Surrogate-model predictions

With ML-predicted r²SCAN+rVV10, we obtain for Cmcm NbB(010) on Fm-3m Au(110) a W_sep of 3.92 J/m².

Calculations on a cubic ZrO2(110)/YAlO3(001) junction with ML-predicted r²SCAN+rVV10 yield a W_sep of 2.09 J/m².

With ML-predicted r²SCAN+rVV10, we obtain for a TmMg(100)/PtGe2(010) junction a W_sep of 3.25 J/m².

With ML-predicted r²SCAN+rVV10, we obtain for a CoF2(100)/CaF2(110) junction a W_sep of 0.54 J/m².